Estimates, from a fitted model

Columns: ML-estimated formation enthalpy [eV/atom]; ML-estimated Debye temperature [K]; ML-estimated room-temperature thermal conductivity [W m⁻¹ K⁻¹]; ML-estimated volume per atom [Å³]
V2FeRh -0.25, 414, 12.0, 13.08
CoIr2 0.02, 400, 72, 13.24
PGe3 -0.05, 320, 8.2, 21.2
KCdZrF7 -3.38, 289, 1.23, 14.89
HfAg3 -0.08, 243, 45.8, 17.85
CdHo -0.40, 216, 20.5, 25.3
Cs3Sb2I4.41Br4.59 -1.13, 119, 0.278, 41.9
Ni5Sn2 -0.23, 330, 26.5, 13.33